Estimates for ideal, clean interfaces

P63/mmc Hf2S(10-10) on P21/m TaSe3(10-1) was studied in ML-estimated r²SCAN+rVV10, where its work per unit area to separate the interface into two free surfaces equals 1.95 J/m^2.

Within ML-estimated r²SCAN+rVV10, the Ag₃Sn(001)/WSi₂(001) interface is found to have a work per unit area to separate the interface into two free surfaces of 1.83 J/m^2.

I4/mcm W2B(211) on R-3m KDyS2(10-14) was studied in ML-estimated r²SCAN+rVV10 (remark: this method failed a lab check: work of separation), where its work per unit area to separate the interface into two free surfaces equals 1.48 J/m^2.

Within ML-estimated r²SCAN+rVV10, I4/mcm Hf2Si(211) on R-3m Bi(01-12) is found to have a work per unit area to separate the interface into two free surfaces of 1.93 J/m^2.

Within ML-estimated r²SCAN+rVV10, Cd(0001)/FeSi-type CoSi(001) (remark: this method has passed no lab check, and failed one on pairs that react) is found to have a reversible work per unit area to separate the interface into two free surfaces of 1.7 J/m^2.

the Hf₃Ge₂(110)/YNi₂(110) interface was studied in ML-estimated r²SCAN+rVV10, where its work per unit area to separate the interface into two free surfaces equals 4.05 J/m^2.

P2/c ScTaO4(110) on C2/m BaBiO3(10-1) was studied in ML-estimated r²SCAN+rVV10, where its work per unit area to separate the interface into two free surfaces equals 1.24 J/m^2.

the MgSb₂O₆(001)/PbBrF(001) interface was studied in ML-estimated r²SCAN+rVV10, where its work per unit area to separate the interface into two free surfaces equals 0.44 J/m^2.